Machine-learning estimates, not calculations

Crystal & Symmetry & System & Method & Migration barrier [eV] \\
\hline
diamond-cubic C & Fd3̄m, No. 227 & Cuᵢ diffusion, doubly positive & ML-estimated DFT (r2SCAN) & 1.57 \\